{"compound": "a-Si₀.₉Lu₀.₁O₁.₉₅ on a GaAs substrate", "method": "ML-r²SCAN with hybrid band edges", "remark": "a learned potential made the glass; this method failed a lab check", "conduction band offset (insulator relative to the semiconductor) [eV]": 3.6}
{"compound": "Zn8In4Te3SO24", "space_group": "C2/c", "method": "ML-r2SCAN meta-GGA", "m_e* [m_e]": 0.3}
{"compound": "ZnIn₂O₄ (zinc indate)", "space_group": "Imma, no. 74", "system": "neutral vacancy on the Zn sublattice, Zn-rich", "method": "ML-r2SCAN meta-GGA", "ΔE_f [eV]": 6.0}
{"compound": "Pm-3m LaSn3(111) on Fm-3m CaTe(100)", "method": "ML-r²SCAN+rVV10 with HSE06 band edges", "remark": "this method failed a lab check", "n-type SBH [eV]": 0.7}
{"compound": "Nb₅SiAs₂", "space_group": "I4/mcm, no. 140", "method": "ML-r2SCAN meta-GGA", "predicted E_gap [eV]": 0.0}
{"compound": "Na₃OB₄", "space_group": "P4bm, no. 100", "method": "ML-r²SCAN+rVV10", "B_0 [GPa]": 52}
{"compound": "a-Al₂O₃ with a RhSb metal gate", "method": "ML-r2SCAN meta-GGA", "remark": "a learned potential made the glass", "unrelaxed interfacial separation energy per unit area [J/m²]": 0.1}
{"compound": "Ag2CdSiTeSe3", "space_group": "Cm", "system": "Sn on Cd's site, in the growth that favours it most", "method": "ML-r²SCAN+rVV10 with HSE06 band edges", "remark": "further charges may be stable", "defect formation energy at mid-gap [eV]": 0.9}
{"compound": "GeS(001) (Pnma) covered by SrBi₂O₄(100) (C2/m)", "method": "ML-r²SCAN+rVV10 with HSE06 band edges", "valence-band edge of the film above that of the substrate [eV]": -0.9}
{"compound": "La₂Mg₃Al₂Ga₄Cu₆Ag(1 0 1) surface", "space_group": "P4/mmm, no. 123", "method": "ML-r2SCAN meta-GGA", "work function [eV]": 3.6}
{"compound": "amorphous Ta₃₀.₂Na₁.₃O₅₃.₅N₁₅.₁", "method": "ML-r²SCAN+rVV10", "remark": "a learned potential made the glass", "modulus of elasticity [GPa]": 113}
{"compound": "CeYPaS₆", "space_group": "Imm2, no. 44", "method": "ML-r²SCAN, quasi-harmonic to first order", "r2SCAN-calculated average linear thermal expansivity at T = 300 K [10⁻⁶/K]": 11}
{"compound": "Hf2Pt9Au", "space_group": "P4/mmm", "system": "(112) surface", "method": "ML-r2SCAN meta-GGA", "work function [eV]": 5.1}
{"compound": "Zr₃Si₂–ZnO(0001̄) interface", "method": "ML-r²SCAN with HSE06 band edges", "remark": "this method failed a lab check", "n-type SBH [eV]": 0.1}
{"compound": "amorphous SiO₂/HfO₂ stack with an oxide layer whose cations are 50% lutetium and 50% ytterbium", "method": "ML-r2SCAN meta-GGA", "remark": "a learned potential made the glass; this method failed a lab check; the HfO2 is largely crystalline", "change in threshold voltage [V]": -0.26}
{"compound": "YGaHg2As10", "space_group": "Pnnm", "method": "ML-r2SCAN meta-GGA", "static dielectric constant ε_0": 19}
{"compound": "CsTlO₂(213̄4) surface", "space_group": "R3̄m, no. 166", "system": "from the bulk band edges", "method": "ML-r2SCAN meta-GGA", "valence band maximum below the vacuum level [eV]": 3.9}
{"compound": "BiGaO₃(010) (Pcca) covered by YPtSb(110) (F4̄3m)", "method": "ML-r²SCAN+rVV10 with HSE06 band edges", "valence-band edge of the film above that of the substrate [eV]": 2.9}
{"compound": "BaZn₂Cd₂SeS₄", "space_group": "P2₁, no. 4", "system": "vacancy on the S sublattice, Δμ at the growth limit of lowest defect ΔH_f", "method": "ML-r²SCAN with HSE06 band edges", "remark": "further charges may be stable", "defect formation energy at mid-gap [eV]": 1.3}
{"compound": "Al(100) (Fm3̄m)/NaLuS₂(0001) (R3̄m) Schottky contact", "method": "ML-r²SCAN+rVV10 with HSE06 band edges", "remark": "this method failed a lab check", "n-type SBH [eV]": 2.8}
{"compound": "PrCr₂O₆(ClO₃)", "space_group": "Pbcm, no. 57", "method": "ML-r2SCAN meta-GGA", "hole effective mass [m_e]": 10}
{"compound": "Pt(001) on an orthorhombic perovskite-type LaGaO₃(100) substrate", "method": "ML-r²SCAN+rVV10", "remark": "this method failed a lab check", "ideal work of separation [J/m²]": 1.6}
{"compound": "Tl₂Cr₃Fe₃Se₁₀", "space_group": "C2/m, no. 12", "system": "neutral vacancy on the Cr sublattice, Cr-rich", "method": "ML-r2SCAN meta-GGA", "ΔE_f [eV]": 3.2}
{"compound": "amorphous Pb0.4Zr0.28Nb0.17Bi0.15Ox", "method": "ML-r²SCAN+rVV10", "remark": "a learned potential made the glass", "ΔE_f [eV/atom]": -2.4}